These calculated values have been blurred a little, so none is exact

Compound	Space group	Case	Functional	Remark	Binding energy associated with Si_Hf(-2) + Ti_Hf(-2) → Si_Hf–Ti_Hf(-4) [eV]
o-HfO2	Pca21	Si on Hf's site next to Ti on Hf's site	approximate HSE06	Si_Hf–Ti_Hf(-4) may not be converged	-0.41